Output of a DFT surrogate for materials that may not exist (not first-principles results).

[ML-r²SCAN+rVV10] bcc Na(110) on top of monoclinic Al2Ge2O7(11-1): shortest interatomic distance across the interface = 2.18 Å